Machine-learning estimates, not calculations

surrogate HSE06 predicts that the W-on-Hf substitution directly beside Mg at a site normally held by Hf in polar orthorhombic HfO2 (remark: shallow levels aren't counted) has a thermodynamic charge transition level (-3/-5) from the valence band of 5.45 eV.